Estimates, from a fitted model

Columns: ML-estimated static dielectric constant; ML-estimated band gap [eV]; ML-estimated enthalpy of formation from the elements [eV/atom]
Ga0.92Al0.08Sb: 15 0.82 -0.22
LaCe3Lu4O12: 22 3.24 -3.9
Al4CdS6O: 8 3.95 -1.5
Ba5V2Ta2O15 (P-3m1): 20 3.30 -3.2
Cd6GaHg3AgS11: 11 1.78 -0.56
CsFeAs2O7: 10 2.49 -1.7
SrZrGeO5: 18 5.00 -3.1
Si0.93N0.07: 13 0.80 -0.05
ErZn2O5 (Pbam): 12 3.64 -2.1
Cs3VO4 (caesium orthovanadate): 8 4.05 -2.3
Sr0.9Mg0.1F2 (Fm-3m): 7.0 10.67 -4.2
CuZnAs2O7: 8 3.12 -1.4
Na3ErNb2O8: 12 4.64 -2.9
CuMnV2O7: 11 1.67 -2.1
AgC3: 6.5 2.84 0.59
Yb0.05Ba2Ce0.018Tb0.95NbO6.036: 42 3.67 -3.4
Be0.58Mg0.42O: 9 8.91 -3.1
TlI3 (thallium(I) triiodide): 12 1.46 -0.34
TiCuGeO5: 15 2.74 -2.2
TlCoF3: 11 3.98 -2.1
Ca3PrTa3O12 (R-3m): 29 4.51 -3.4